Machine-learning estimates, not calculations

[estimated HSE06] monoclinic HfO2, P substituting for O adjacent to an extra Cu atom between lattice sites: binding energy (positive if they attract) (P_O(+4) + Cu_i(+2) → P_O–Cu_i(+6)) = -0.52 eV